Estimated by a model fitted to DFT

β-gallium oxide (space group C2/m), cobalt-beryllium pair (Co_{i}–Be_{Ga}); surrogate HSE06 hybrid DFT; binding energy (positive if they attract) (Fermi level at mid-gap): 1.63 eV
2H-WSe2 (space group P63/mmc), interstitial Cu next to interstitial F; ML-HSE06 hybrid DFT; binding energy (positive if they attract) (Cu_i(+1) + F_i(-1) → Cu_i–F_i(0)): 0.49 eV
α-alumina (space group R-3c), vacancy-scandium pair (V_{Al}–Sc_{Al}); ML-HSE06 hybrid DFT; binding energy (positive if they attract) (Sc_Al(0) + v_Al(-1) → Sc_Al–v_Al(-1)): 0.68 eV
A-type lanthanum oxide, nitrogen-gallium pair (N_{i}–Ga_{La}); surrogate HSE06 hybrid DFT; binding energy (positive if they attract) (between neutral defects): 0.57 eV
alpha-quartz SiO2 (space group P3221), F on O's site next to I on O's site; ML-HSE06 hybrid DFT; binding energy (positive if they attract) (F_O(-1) + I_O(+1) → F_O–I_O(0)): 2.4 eV
4H-silicon carbide (space group P6_3mc), beryllium-gallium pair (Be_{i}–Ga_{Si}); ML-HSE06 hybrid DFT; binding energy (positive if they attract) (Ga_Si(-1) + Be_i(0) → Ga_Si–Be_i(-1)): 0.17 eV
wurtzite AlN (space group P63mc), Ge on Al's site next to interstitial Be; ML-predicted HSE06 hybrid DFT; binding energy (positive if they attract) (between neutral defects): 1.17 eV
wurtzite GaN (space group P63mc), P on N's site next to Re on Ga's site; ML-predicted HSE06 hybrid DFT; binding energy (positive if they attract) (P_N(0) + Re_Ga(+3) → P_N–Re_Ga(+3)): 0.26 eV